Surrogate-model predictions

cubic SrF2(111)/cubic BaSnO3(100) by surrogate r²SCAN+rVV10 -> work of separation 0.61 J/m²
Cmcm CaAg(001) on F-43m ThNiSn(110) by surrogate r²SCAN+rVV10 (remark: this method failed a lab check: work of separation) -> work of separation 1.65 J/m²
cubic SrTl(111)/L12 HfIr3(111) by surrogate r²SCAN+rVV10 -> work of separation 2.92 J/m²
cubic ScSe(100)/monoclinic La2Si2O7(011) by surrogate r²SCAN+rVV10 (remark: this method failed a lab check: work of separation) -> work of separation 0.82 J/m²